Machine-learning estimates, not calculations

crystal & symmetry & system & method & remark & result \\
\hline
α-Al2O3 & - & Lu_Al-K_i complex & estimated HSE06 & shallow levels aren't counted & E_C − ε(+1/-1) 0.73 eV \\
Hf0.5Zr0.5O2 in hafnia's polar orthorhombic form, with Hf and Zr in alternate (001) planes & - & Zr_Hf substitutional defect as a nearest neighbour of the Sr-on-Hf substitution & estimated HSE06 & shallow levels aren't counted & transition level below conduction band (0/-2) 4.37 eV \\
c-Si & - & Te on Si's site next to interstitial Cr & ML-predicted HSE06 & shallow levels aren't counted & transition level below conduction band (+1/0) 0.04 eV \\
rock-salt MgO & - & 1NN complex of the F interstitial with an empty Mg lattice site & ML-HSE06 & shallow levels aren't counted & E_C − ε(0/-1) 5.54 eV \\
hexagonal La2O3 & - & nearest-neighbor pair of a lithium interstitial and sulfur in place of one oxygen atom & ML-estimated HSE06 & shallow levels aren't counted & +3/+1 transition level relative to the CBM (downward) 3.39 eV \\
germanium & - & P on Ge's site next to interstitial Li & ML-HSE06 & shallow levels aren't counted & transition level below conduction band (+2/0) 0.2 eV \\
wurtzite GaN & - & Ga_i-Li_i pair & ML-HSE06 & shallow levels aren't counted & CBM-referenced depth of ε(+4/+2) 1.66 eV \\
beta-Ga2O3 & C2/m & Cd on Ga's site next to Mo on Ga's site & ML-HSE06 & shallow levels aren't counted & distance of the +1/0 level below the conduction band 1.72 eV \\
diamond & - & Sn on C's site next to interstitial Cu & ML-predicted HSE06 & shallow levels aren't counted & ε(+1/0) measured down from the conduction band edge 1.9 eV \\
4H-SiC & - & nearest-neighbor pair of a P atom occupying a Si site and In on the C site & surrogate HSE06 & shallow levels aren't counted & energy of the +1/0 transition below the conduction band bottom 2.05 eV \\
rhombohedral perovskite LaAlO3 & - & Ga_Al-Fe_i pair & ML-predicted HSE06 & shallow levels aren't counted & CBM-referenced depth of ε(+3/+2) 3.86 eV \\
bixbyite Y2O3 & - & one C atom in an interstitial position adjacent to a single N atom replacing O & ML-HSE06 & shallow levels aren't counted & charge transition level (+3/+1) below the conduction band minimum 2.94 eV \\
wurtzite AlN & P63mc & one Cl atom in an interstitial position directly beside substitutional Li on the Al site & ML-estimated HSE06 & shallow levels aren't counted & transition level below conduction band (-2/-3) 0.99 eV \\
HfO2 & Pca21 & first-neighbour pair formed by a single Zr atom replacing Hf and substitutional As on the Hf site & surrogate HSE06 & shallow levels aren't counted & CBM-referenced depth of ε(+1/-1) 2.73 eV \\
zinc-blende GaAs & - & W_Ga-Cu_i complex & ML-estimated HSE06 & shallow levels aren't counted & CBM-referenced depth of ε(+1/0) 0.48 eV \\
bixbyite Sc2O3 & - & nearest-neighbor pair of substitutional Ti on the Sc sublattice and an In atom occupying a Sc site & estimated HSE06 & shallow levels aren't counted & transition level below conduction band (-2/-3) 0.1 eV \\
HfSiO4 & I41/amd & nearest-neighbour pair of Na substituting for Hf and an extra Fe atom between lattice sites & ML-estimated HSE06 & shallow levels aren't counted & depth of the -1/-2 level below the CBM 3.19 eV \\
alpha-quartz SiO2 & P3221 & K interstitial immediately neighbouring P occupying one Si site & estimated HSE06 & shallow levels aren't counted & distance of the 0/-2 level below the conduction band 0.37 eV \\
argutite (GeO2) & - & nearest-neighbour pair of an interstitial Cr atom and the Ti-on-Ge substitution & ML-HSE06 & shallow levels aren't counted & charge transition level (+2/+1) below the conduction band minimum 1.16 eV \\
litharge-type SnO & - & Na_Sn-Sc_Sn complex & ML-HSE06 & shallow levels aren't counted & distance of the 0/-2 level below the conduction band 0.07 eV \\
InGaZnO4 & P2/m & complex of a vacant Zn site and the Ta_Ga substitutional defect at nearest-neighbour separation, an ordered alloy & surrogate HSE06 & shallow levels aren't counted & ε(+1/0) measured down from the conduction band edge 2.38 eV \\
cubic BAs & - & Co_i-Mn_i complex & estimated HSE06 & shallow levels aren't counted & ε(+1/0) measured down from the conduction band edge 0.53 eV \\
monoclinic ZrO2 & P21/c & W_Zr-Cr_i complex & ML-estimated HSE06 & shallow levels aren't counted & charge transition level (+2/+1) below the conduction band minimum 1.98 eV \\
zinc-blende ZnSe & - & Ga at a Zn site paired with the Se vacancy & ML-HSE06 & shallow levels aren't counted & CBM-referenced depth of ε(+1/-1) 0.36 eV \\